Machine-learning estimates for real and hypothetical materials (not simulated directly).

- a-SiO2/(In,W)Ox/a-HfO2 (In:W = 75:25 in the interlayer): ML-r²SCAN (remark: a learned potential made the glass; this method failed a lab check; the HfO2 is largely crystalline) threshold shift -0.166 V
- Cr10Cu4Rh5 [P-6m2, #187]: ML-r²SCAN estimated band gap 0.00 eV
- CoCu2F12Sn2(1 -1 0) [P-1, #2], from the bulk band edges: ML-r2SCAN+U ionization energy 6.56 eV
- Mg2HgSe3 [Cc], (11-1) surface: ML-r2SCAN+rVV10 surface energy 0.51 J/m2
- VIr3 on Si(110), with segregated Sb: ML-r²SCAN interface energy 0.05 J/m²
- C2Te5TlY9 [P-62m, #189]: ML-r2SCAN+rVV10 bulk modulus 74 GPa
- ErNi2Pd5(0 0 1) [I4/mmm, #139]: ML-RPBE adsorption energy of CO by RPBE -1.39 eV
- BiCuGaTe2Y3 [P-3, #147]: ML-r2SCAN+rVV10 estimated band gap 0.00 eV